ML estimates for materials that may not exist (not calculations):

[ML-HSE06] orthorhombic Ag₂BaGeSe₄ (Pmn2₁), N_Se (remark: further charges may be stable): trap level E_t − E_v (-1/0) = 0.17 eV
[ML-r2SCAN] tetragonal P (I4/mmm), Pt at infinite dilution: ΔH_sol (elemental solute reference) = -0.32 eV
[ML-r2SCAN+rVV10 with HSE06 band edges] trigonal CdAs₂O₆(101̄1) on top of hexagonal Si₃N₄(101̄0): VBO (CdAs₂O₆ − Si₃N₄) = -1.92 eV
[ML-r2SCAN+U] Mg24Ni7CaO32 (Pm-3m): heat of formation = -2.64 eV per atom
[ML-r2SCAN] Sc2MgAu6 (C2/m): estimated E_gap = 0.00 eV
[ML-r2SCAN] beta-BaO₆P₂ (remark: without LO-TO splitting): ω_max(Γ) = 1283 1/cm
[ML-r2SCAN] bcc Nb, Pd at infinite dilution: ΔH_sol (elemental solute reference) = -0.89 eV
[ML-r2SCAN] Na-doped Ta at 400 K: grain boundary segregation free energy = -1.05 eV
[ML-r2SCAN+rVV10] CoSi₂(111) contact to monolayer WS₂: work of separation without relaxation = 0.36 J/m²
[ML-r2SCAN] HfO₂ covered by Mn₃Pd (remark: a learned potential made the glass): ideal work of separation with unrelaxed surfaces = 1.84 J/m²
[ML-r2SCAN] monoclinic cobalt scandium silicide CoScSi (P2₁/m), (010) facet: surface formation energy = 1.95 J/m²
[ML-r2SCAN] tetragonal intermetallic Co₂Ir₃ (P4/mmm): heat of formation = 0.05 eV per atom
[ML-r2SCAN+rVV10 with HSE06 band edges] Pm-3m TmAu(100) on I4/m Ba2CaWO6(101) (remark: this method failed a lab check; 4f levels left out): n-type barrier height = 0.14 eV
[ML-r2SCAN] orthorhombic Ga₃Mg₇S₇Sb₃ (Pmm2): electronic part of the relative permittivity (ε_el) = 6.38
[ML-r2SCAN+rVV10] film of cubic KI(100) on orthorhombic Bi₂SiO₅(110), coincidence cell 2 (remark: this method failed a lab check): interface separation energy = 0.43 J/m²
[ML-r2SCAN] HfSiO₄ covered by Zr₃Co (remark: a learned potential made the glass): ideal work of separation with unrelaxed surfaces = 2.67 J/m²
[ML-r2SCAN] monoclinic zirconium hafnium nitride ZrHf₅N₆ (C2/m), v_N×, N-rich: defect formation energy = 3.38 eV
[ML-r2SCAN and HSE06] tetragonal Gd₂Mo₃O₁₂: low-frequency dielectric constant = 8.3
[ML-r2SCANh] orthorhombic AgAuLi₃Na₃O₄ (Fmm2): electronic part of the relative permittivity (ε_el) = 3.71
[ML-r2SCAN] Al₂O₃ covered by crystalline NbVC₂ (remark: a learned potential made the glass): ideal work of separation with unrelaxed surfaces = 1.02 J/m²
[ML-r2SCAN] orthorhombic calcium gallium oxide Ca₂Ga₂O₅ (Pbca): optical dielectric constant calculated with r2SCAN = 3.38
[ML-r2SCAN with HSE06 band edges] tetragonal As₂GeMg (I4̄2d), v_Ge (remark: further charges may be stable): trap level E_t − E_v (0/+1) = 0.22 eV
[ML-r2SCAN+U and HSE06] orthorhombic As₃FeO₆ (Cmc2₁): electronic part of the relative permittivity (ε_el) = 3.91
[ML-r2SCAN] NaCuNiSnO4 (P2/m): valence-band hole effective mass = 5.1 mₑ